Values estimated by a neural network for possibly hypothetical materials.

crystal, space group, method, result
Cr3KS3, "P6_3/m, hexagonal", ML-r2SCAN shifted to the HSE06 gap, refractive index at 589 nm (along c) 3.10
MnZr(AsO4)2, I-4m2, ML-r2SCAN+U, highest longitudinal phonon frequency at gamma 948 cm-1
LaY2Au2Al7, Pc, ML-r²SCAN, hydrostatic bulk modulus 89 GPa
Mo2SeS2, "P2_1/m, monoclinic", ML-r²SCAN, resistivity times mean free path along worst axis 134 ×10⁻¹⁶ Ω m²